Ge (I41/amd), dilute Y solute by ML-r²SCAN → solution enthalpy referenced to the pure solute element -0.5 eV
MoPbO$_{4}$ (F$\bar{4}$3m) by ML-r2SCAN, quasi-harmonic to first order → mean linear thermal expansion coefficient at 300 K from r2SCAN 10 ppm/K
amorphous SiO$_{2}$-MgO-Al$_{2}$O$_{3}$ (33.3 mol% MgO and 11.1 mol% Al$_{2}$O$_{3}$, balance SiO$_{2}$) by ML-r²SCAN (remark: a learned potential made the glass) → estimated gap with tail states 4.3 eV
calcium metatantalate (Amm2) by ML-r2SCANh (remark: without LO-TO splitting) → maximum zone-center phonon frequency (no LO-TO splitting) 907 1/cm
Nb$_{4}$Ge$_{3}$(10$\bar{1}$2) slab (P6$_{3}$/mcm) by ML-r2SCAN+rVV10 → specific surface energy 2.0 J m-2
Ca$_{2}$Mg$_{6}$In$_{3}$ (P$\bar{6}$2m) by ML-r²SCAN → formation enthalpy -0.2 eV/atom
BaVSe$_{4}$ (Pc) by ML-r²SCAN → high-frequency dielectric constant ε$_{∞}$ (r2SCAN) 9
WCr$_{2}$Ga (P4/mmm) by ML-r2SCAN, from the Fermi surface → mean plasma energy ħω_p 2.9 eV
CrS$_{3}$ in bilayer form by ML-r2SCAN+rVV10 (remark: this method failed a lab check) → work of adhesion (W$_{ad}$) 0.33 J m-2
amorphous SiO$_{2}$/HfO$_{2}$ interface modified by an oxide layer of 75 at.% Y and 25 at.% In on a cation basis by ML-r²SCAN (remark: a learned potential made the glass; this method failed a lab check; the HfO2 is largely crystalline) → threshold voltage shift -0.33 V
MoNiSi (Pnma) by ML-r²SCAN → average linear thermal expansion coefficient at 300 K 8 ppm/K
Sb3Ir on amorphous Al2O3 with 7 O/nm² between them by ML-r²SCAN (remark: a learned potential made the glass) → work of separation with slabs frozen at the interface geometry 1.7 J m-2